However they are worded, all statements below give machine-learned estimates of the named method's results, not calculations or measurements. Some random noise has been added.

The entry for the Pd(111)/delafossite-type PtCoO2(11-20) boundary decorated with N at a coverage of 0.22 ML (remark: this method has passed no lab check, and failed one on pairs that react) records the surrogate r2SCAN+rVV10 relaxed work of separation (impurity left on the energetically preferred surface) as 2.6 J/m².
Turning to an extra Mn atom between lattice sites sitting between the Pt2Sn3 film and the Si(110) surface (remark: an idealized interface), the surrogate r2SCAN segregation energy (final minus initial energy as the dopant leaves the semiconductor interior for the best interface site) amounts to -1.46 eV.
The surrogate HSE06 result for the pair dissociation energy (energy needed to split the neutral pair into isolated neutral defects) of a vacant Si site and Fe occupying one Si site on neighbouring sites in SiGe, ordered as zinc blende (the real alloy is random) is 0.5 eV.
In the surrogate HSE06 description of one Co atom in place of a host Si atom next to one O atom in an interstitial position in silicon, the defect binding energy (pair and separate parts all uncharged, positive means bound) is about 0.49 eV.
Density functional theory with surrogate HSE06 puts the neutral-pair binding energy for monoclinic HfO2 with a single Na interstitial sitting right next to one Se atom in place of a host O atom at 0.22 eV.
As for one Sc atom in place of a host Si atom as a nearest neighbour of the Zn interstitial in SiGe, ordered as zinc blende (the real alloy is random), the pair binding strength (energy by which the neutral pair lies below its separate neutral constituents) with surrogate HSE06 comes out at 3.4 eV.
The surrogate r2SCAN+rVV10 value of the work of separation for the Rh(111)-on-YF3(010) (β-YF3 structure) interface carrying 11.7 atoms of Cl per square nanometre (remark: this method failed a lab check: a work of adhesion's change between two substrates) is 0.41 J/m2.
For Y occupying one Ge site and a single Te atom replacing O in adjacent positions in the rutile GeO2 lattice, we find the surrogate HSE06 association energy (energy released on pairing, with all species neutral) to be 1.3 eV.
The predicted interstitial detachment energy (cost of moving the added interstitial far from the cluster, all species neutral) for Si (Fd-3m) containing an extra Na atom between lattice sites attached to a dopant-vacancy complex of composition MgV, using surrogate HSE06, is about 1.7 eV.
The neutral-state binding energy that surrogate HSE06 assigns to the nearest-neighbour pair of a single Ru atom replacing Ce and a vacant Ce site in fluorite CeO2 is -0.2 eV.
For reference, the surrogate r2SCAN segregation energy for a substitutional Sb atom at the interface of SiGe(001) with an overlayer of ZrGe (remark: an idealized interface) is -1.39 eV.
For reference, the surrogate HSE06 pair binding energy (neutral charge states, negative if unbound) for Ta occupying one Ti site next to the Cl_O substitutional defect in rutile TiO2 is 0.58 eV.
